Neither calculated nor measured, every value below is a machine-learned model's estimate of what the named method would find. Some random noise has been added.

The association energy (neutral pair from neutral constituents, isolated defects minus complex) obtained with ML-HSE06 for Na_i-Pd_Si in diamond cubic Si (Fd-3m) is 1.70 eV.
The table lists the ML-HSE06 pairing energy for neutral defects (> 0 is attractive) for a Ca dopant on a Si site complexed with a Na dopant on a Ge site (Ca_{Si}–Na_{Ge}) in zinc-blende GeSi (F-43m, ordered arrangement of the alloy atoms) as 3.26 eV.
For Si (silicon) containing the Na_i defect attached to the vacancy-dopant cluster N3V (remark: all defects neutral), we find the ML-HSE06 stepwise interstitial binding energy to be 3.75 eV.
The short answer is that the ML-HSE06 binding energy (neutral defects, positive = bound) for Ge on Si's site next to interstitial vanadium in diamond cubic Si (Fd-3m) is 0.27 eV.
The incremental binding energy (separate cluster and interstitial minus the combined complex, all neutral) that ML-HSE06 assigns to the complex formed when an extra Zn atom between lattice sites joins a vacant site bordered by four Al in substitutional positions in diamond cubic elemental silicon (Fd$\bar{3}$m, no. 227) is about 2.25 eV.
With the ML-HSE06 functional, the binding energy of the complex for neutral defects (positive = bound) for a silicon–titanium defect pair (Si_Ge–Tiᵢ) in diamond-cubic Ge works out to 0.5 eV.
For reference, the ML-HSE06 Eb (positive means attraction) for neutral pair from neutral constituents for a complex of H on the Si site and a vanadium interstitial in zinc-blende Si₀.₅Ge₀.₅ (chemically ordered alloy) is about 2.5 eV.
We report the ML-HSE06 complex binding energy (neutral pair from neutral constituents, isolated defects minus complex) for a nearest-neighbor Si_{Ge}–Pdᵢ pair in diamond-cubic Ge as about 0.7 eV.
In the ML-HSE06 description of the complex formed when vanadium at an interstitial site joins a vacancy with two Zn on neighbouring lattice sites in diamond-cubic Ge (Fd-3m), the interstitial trapping energy (energy before capture minus energy after, neutral charge states throughout) is 2.0 eV.
The ML-HSE06 functional places the total binding energy (fully separated minus clustered, neutral charge states throughout) for the dopant-decorated vacancy Te2BiV in Si at 7.6 eV.
In this work, the interstitial detachment energy (cost of moving the added interstitial far from the cluster, all species neutral) for a single Ru interstitial trapped by a vacancy decorated with one S on adjacent substitutional sites in Si-I at the ML-HSE06 level is 3.5 eV.
ML-HSE06 cluster binding energy (isolated neutral vacancy and dopants minus the neutral cluster) for a complex of one vacancy and three Sn on adjoining lattice sites in diamond-cubic Ge (Fd-3m): 1.31 eV.
At the ML-HSE06 level, the total neutral-cluster binding energy for the Mg2AsV complex in germanium (Ge) is 4.1 eV.
Q: What is the ML-HSE06 capture energy (drop in energy on adding one neutral interstitial to the neutral cluster) for interstitial vanadium added to a monovacancy with four Al substituted in its first shell in silicon? A: 1.8 eV.
